Estimated by a model fitted to DFT

We ran ML-estimated HSE06 on a single Y atom replacing Zr and one Li atom in place of a host Zr atom side by side in monoclinic ZrO2 (remark: shallow levels aren't counted) and found that its distance of the -1/-2 level below the conduction band is 3.83 eV.

We ran ML-predicted HSE06 on Na on Ga's site next to Na on Ga's site in wurtzite GaN [P63mc] (remark: shallow levels aren't counted) and found that its ε(-1/-2) measured down from the conduction band edge is 1.79 eV.

We ran ML-estimated HSE06 on bromine on the nitrogen site paired with an iron interstitial in wurtzite AlN (remark: shallow levels aren't counted) and found that its +2/0 level below the conduction band minimum is 1.38 eV.

We ran ML-predicted HSE06 on a nearest-neighbor pair of a N interstitial and a vacant Si site in α-quartz SiO2 (remark: shallow levels aren't counted) and found that its -3/-5 transition level relative to the CBM (downward) is 0.43 eV.